{"compound": "O11Se2Sr2Y2", "space_group": "R-3c", "method": "ML-HSE06", "estimated band gap E_g [eV]": 4.36}